These calculated values have been blurred a little, so none is exact

| crystal | symmetry | case | functional | remark | result |
|---|---|---|---|---|---|
| monoclinic ZrO2 | P21/c | empty Zr lattice site with a single Ge atom replacing Zr as its nearest neighbour | approximate HSE06 | the host may rearrange around Ge_Zr–v_Zr(-2); Ge_Zr–v_Zr(-4) may not be converged | location of ε(-2/-4) above the valence band edge 1.86 eV |
| SiO2 | - | interstitial Ca atoms, q = +2, α-quartz | approximate r2SCAN | - | migration enthalpy (along [0 0 1]) 0.29 eV |
| monoclinic HfO2 | - | C occupying one O site immediately neighbouring a single Si atom replacing Hf | approximate HSE06 | C_O–Si_Hf(+6) has rearranged away from the named sites; C_O–Si_Hf(+6) may not be converged | ε(+6/+4) above the valence band maximum 1.07 eV |
| bulk hexagonal BN | - | Al_B-B_N pair | approximate HSE06 | B_N(+1) may not be converged | binding energy for Al_B(0) + B_N(+1) → Al_B–B_N(+1) 1.99 eV |
| sapphire (Al2O3) | - | O vacancy with Zn at a site normally held by Al as its nearest neighbour | approximate HSE06 | - | reaction energy gain for Zn_Al(-1) + v_O(+2) → Zn_Al–v_O(+1) 2.01 eV |
| 3C-SiC | - | B on C's site next to a vacancy of Si | approximate HSE06 | B_C–v_Si(+1) can rearrange into a lower defect; v_Si(+1) can rearrange into a lower defect; v_Si can rearrange into a lower defect | equilibrium binding energy at the valence band's top 1.91 eV |
| orthorhombic Si2N2O | - | N occupying one O site and the Al_Si substitutional defect on neighbouring sites | approximate HSE06 | - | binding energy evaluated at the valence band's top 0.37 eV |
| Hf0.5Zr0.5O2 in hafnia's polar orthorhombic form, with Hf and Zr in alternate (001) planes | - | N occupying one O site with one C atom in place of a host O atom as its nearest neighbour | approximate HSE06 | C_O–N_O(+5) may not be converged; a level of C_O–N_O may be missing | E(+5/+3) − E_VBM 2.78 eV |
| wurtzite GaN | P63mc | Mn at a Ga site next to an extra, interstitial F atom | approximate HSE06 | Mn_Ga–F_i can rearrange into a lower defect; F_i can rearrange into a lower defect | defect-pair binding energy for Mn_Ga(-1) + F_i(-1) → Mn_Ga–F_i(-2) -0.72 eV |
| silicon | - | In occupying one Si site and the Sn-on-Si substitution on neighbouring sites | approximate HSE06 | at or just beyond a band edge in HSE06 | ε(+1/0) − E_V -0.24 eV |
| hafnon (HfSiO4) | - | La on Hf's site next to P on Si's site | approximate HSE06 | - | binding energy (positive if they attract) (Fermi level at mid-gap) 0.1 eV |
| cubic Y2O3 | Ia-3 | Ca replacing an Y atom next to F replacing an O atom | approximate HSE06 | - | thermodynamic +1/0 level above the valence band 0.09 eV |
| wurtzite AlN | P63mc | nearest-neighbor pair of an Y_Al substitution and B in place of one Al atom | approximate HSE06 | - | binding energy (attraction positive) for B_Al(0) + Y_Al(0) → B_Al–Y_Al(0) 0.83 eV |
| beta-Ga2O3 | - | single Si atom replacing Ga as a nearest neighbour of substitutional Ca on the Ga site | approximate HSE06 | - | binding energy (positive if they attract) (Fermi level at mid-gap) 0.63 eV |
| zinc-blende GaAs | - | nearest-neighbor pair of a vacancy on the As site and Ga at an As site | approximate HSE06 | Ga_As–v_As can rearrange into a lower defect; v_As can rearrange into a lower defect | neutral binding energy 1.46 eV |
| hexagonal La2O3 | - | one Ge atom in place of a host La atom and a single Ge atom replacing La side by side | approximate HSE06 | - | binding energy of the pair in charge state -2 0.28 eV |
| bixbyite In2O3 | - | N on O's site | approximate HSE06 | - | +3/+2 transition level relative to the CBM (downward) 1.2 eV |
| rutile GeO2 | - | nearest-neighbor pair of a H_i interstitial and a nitrogen atom occupying an oxygen site | approximate HSE06 | - | binding energy for N_O(0) + H_i(+1) → N_O–H_i(+1) -0.14 eV |
| β-Si3N4 | - | magnesium in place of one silicon atom next to an extra, interstitial oxygen atom | approximate HSE06 | Mg_Si–O_i(0) can rearrange into a lower defect; Mg_Si–O_i can rearrange into a lower defect | ε(0/-1) above the valence band maximum 1.34 eV |